Estimates for ideal, clean interfaces

1. orthorhombic CaSnO3(010) covered by Bi2SiO5(100): ML-r2SCAN+rVV10 work of separation 1.96 J/m²
2. Rb2O(110) covered by Cu(111): ML-r2SCAN+rVV10 (remark: this method failed a lab check: work of separation) work of separation 0.89 J/m²